Predictions of a model fitted to DFT for possibly hypothetical materials (not calculations)

ML-HSE06 hybrid DFT run on orthorhombic Cs₂CoS₂ in Ibam finished: estimated band gap = 3.3 eV
ML-r2SCAN with HSE06 band edges run on MgAl2O4 in R3m, Sr on Al's site (remark: further charges may be stable) finished: transition level above valence band (+1/0) = 0.9 eV
ML-r2SCAN meta-GGA run on triclinic K₂TiY₆O₁₅ in P1̄ finished: electron effective mass = 11 m_e
ML-r2SCAN with HSE06 band edges run on monoclinic vanadia (V₂O₅) in Cc, Ni atom occupying a vanadium lattice site, under the most favorable growth conditions for the defect (remark: further charges may be stable) finished: formation energy with Fermi level in mid gap = 3.1 eV
ML-r2SCAN meta-GGA run on Sn dissolved in Ta at 450 K finished: free energy of segregation to grain boundaries = -0.5 eV
ML-r2SCAN with HSE06 band edges run on triclinic AgZn₃InS₅ in P1, F atom occupying a S lattice site, under the most favorable growth conditions for the defect (remark: further charges may be stable) finished: formation energy with Fermi level in mid gap = 1.1 eV
ML-r2SCAN meta-GGA run on Cs6Lu3GaSi3C in P21/m finished: formation energy = -0.3 eV/atom
ML-r2SCAN meta-GGA run on Na2TiSi4O11·2H2O in P4212 finished: mean lattice thermal conductivity with one isotope of each element at 300 K by the Boltzmann equation in r2SCAN = 1.6 W/(m K)
ML-r2SCAN meta-GGA run on trigonal Pr₈Ta₅Al₁₆Pd₃₅ in P3̄1m finished: formation energy = -0.8 eV/atom
ML-RPBE run on Ga8InSb2 in C2/m, (11-1) surface finished: adsorption energy of H by RPBE = 0.4 eV
ML-r2SCAN meta-GGA run on La6Y5Al in Immm finished: plasma frequency = 2.5 eV
ML-HSE06 with spin–orbit coupling run on Si₀.₇₁₈₇₅Ge₀.₂₈₁₂₅–Si₀.₂₈₁₂₅Ge₀.₇₁₈₇₅ heterointerface (substrate: Si(110)) (remark: this method failed a lab check) finished: electron barrier from the first layer into the second = 0.1 eV
ML-r2SCAN meta-GGA run on a-Si-N-Ti (42 at.% N and 8 at.% Ti, balance Si, 2.502 g/cm3) (remark: a learned potential made the glass) finished: static dielectric constant = 12
ML-HSE06 hybrid DFT run on orthorhombic NaInGeSe₄(010) in Ccc2, from the bulk band edges finished: ionization potential = 5.5 eV
ML-r2SCAN+rVV10 run on Ba5Ga2Sb6 in Pbam, (041) surface, from the bulk band edges finished: ionization potential = 3.5 eV
ML-r2SCAN meta-GGA run on orthorhombic Ag₆InSn in Amm2 finished: resistivity at 300 K = 9 μΩ cm
ML-r2SCAN meta-GGA run on orthorhombic RaSmZnPSe₂ in Cmcm finished: electronic permittivity by r2SCAN = 7.1
ML-DFT (PBEsol) run on Sc2Zr2MoIn in P4/mmm finished: bulk modulus = 93 GPa
ML-HSE06 hybrid DFT run on orthorhombic NbCuSn in Pnma finished: estimated band gap = 0.0 eV
ML-r2SCAN meta-GGA run on YPb2 on Si(001) finished: interface energy = 0.5 J/m²
ML-r2SCAN meta-GGA run on film of Ta₃Bi on a-HfO₂ (remark: a learned potential made the glass; this method failed a lab check) finished: effective work function = 4.0 eV
ML-r2SCAN+rVV10 run on a-HfZrON (23.4 at.% Hf, 12.6 at.% Zr, 48 at.% O and 16 at.% N) (remark: a learned potential made the glass) finished: formation energy = -3.2 eV/atom
an ML model of a dielectric-dependent hybrid with spin–orbit coupling run on KTaO₃–Sr₀.₅Ca₀.₅Sn₀.₂₅Ti₀.₇₅O₃ heterointerface (substrate: KTaO₃(001)) (remark: this method failed a lab check) finished: hole barrier from the first layer into the second = -0.1 eV
ML-r2SCAN meta-GGA run on monoclinic SrCuS₂O₈ in Cm finished: electronic permittivity by r2SCAN = 3.0